Neural-network predictions.

With ML-r2SCAN, we obtain for TaGa2NiB2 (P-62m) a ρ(300 K) of 22.9 uOhm cm.